film of F-43m AlAs(111)A on P6$_3$/mmc WS$_2$(0001)
functional: ML-r2SCAN+rVV10 with HSE06 band edges
valence-band offset (AlAs minus WS$_2$): 0.6 eV